| Compound | Space group | System | Method | Remark | Result |
|---|---|---|---|---|---|
| ScVO2(SeO3)2 | P21/c | nitrogen substituting for oxygen, in the growth that favours it most | ML-r2SCAN with HSE06 band edges | further charges may be stable | defect formation energy with EF halfway between the VBM and CBM 3.8 eV |
| Y3IrO6 | R-3 | iridium self-interstitial | an ML model of the study of a defect (r2SCAN, against HSE06's band edges) | further charges may be stable | defect formation energy E_f (EF at midgap, most favorable chemical potentials) 4.6 eV |
| AgGaS2 | Pna21 | manganese substituting for gallium, in the growth that favours it most | ML-r2SCAN with HSE06 band edges | further charges may be stable | defect formation energy with EF halfway between the VBM and CBM 0.2 eV |
| double perovskite Ba2DyNbO6 | - | antimony substituting for oxygen, in the growth that favours it most | ML-r2SCAN with HSE06 band edges | further charges may be stable | defect formation energy with EF halfway between the VBM and CBM 3.4 eV |
| Cu2GeTeS2 | Imm2 | indium substituting for copper | an ML model of the study of a defect (r2SCAN, against HSE06's band edges) | further charges may be stable | defect formation energy E_f (EF at midgap, most favorable chemical potentials) 1.4 eV |
| Cs2Pd3S4 | Fddd | palladium self-interstitial, in the growth that favours it most | ML-r2SCAN+rVV10 with HSE06 band edges | further charges may be stable | defect formation energy with EF halfway between the VBM and CBM 1.0 eV |
| Sc2GeSe4 | Fd-3m | platinum substituting for scandium | an ML model of the study of a defect (r2SCAN+rVV10, against HSE06's band edges) | further charges may be stable | defect formation energy E_f (EF at midgap, most favorable chemical potentials) 0.7 eV |
| RbLi3SnO4 | P-6 | oxygen self-interstitial, in the growth that favours it most | ML-r2SCAN with HSE06 band edges | further charges may be stable | defect formation energy with EF halfway between the VBM and CBM 2.0 eV |